Estimated by a model fitted to DFT

Compound	Method	Remark	Result
cubic NbIr3 (110)/orthorhombic FeAs2 (010)	surrogate r2SCAN+rVV10	this method failed a lab check: work of separation	work per unit area to separate the interface into two free surfaces 3.17 J m-2
P3121 Te(10-10) on Fm-3m HfO2(111)	surrogate r2SCAN+rVV10	-	work per unit area to separate the interface into two free surfaces 0.32 J m-2
Cu (001) deposited on Si-ended CoSi (111)	surrogate r2SCAN+rVV10	this method has passed no lab check, and failed one on pairs that react	reversible work per unit area to separate the interface into two free surfaces 3.31 J m-2
Pm-3m SmRh(111) on R-3m PtCoO2(0001)	surrogate r2SCAN+rVV10	-	work per unit area to separate the interface into two free surfaces 5.09 J m-2
cubic Cs2GeF6 (110)/tetragonal InGaSb2 (100) [zincblende (110)]	surrogate r2SCAN+rVV10	-	work per unit area to separate the interface into two free surfaces 0.3 J m-2
P63/mmc Nd(0001) on Pm-3m MgAg(100)	surrogate r2SCAN+rVV10	-	work per unit area to separate the interface into two free surfaces 2.11 J m-2
Ni (111) deposited on Ti-ended Ti2GaC (0001)	surrogate r2SCAN+rVV10	this method has passed no lab check, and failed one on pairs that react	reversible work per unit area to separate the interface into two free surfaces 5.37 J m-2
hexagonal NbAu2 (11-20)/cubic Pd3Sn (100)	surrogate r2SCAN+rVV10	-	work per unit area to separate the interface into two free surfaces 3.68 J m-2
TaN (11-20) (P-6m2)/trigonal Mg3Nb6O11 (0001)	surrogate r2SCAN+rVV10	this method failed a lab check: work of separation	work per unit area to separate the interface into two free surfaces 2.34 J m-2
hexagonal YCu5 (10-10)/trigonal SiO2 (10-10)	surrogate r2SCAN+rVV10	this method failed a lab check: work of separation	work per unit area to separate the interface into two free surfaces 3.34 J m-2
La(001) on SiC(11−20) (4H structure)	surrogate r2SCAN+rVV10	this method failed its lab check	reversible work per unit area to separate the interface into two free surfaces 2.86 J m-2
Fm-3m Co2FeSi(100) on Cmcm Sr3Sn2O7(100)	surrogate r2SCAN+rVV10	this method failed a lab check: work of separation	work per unit area to separate the interface into two free surfaces 1.95 J m-2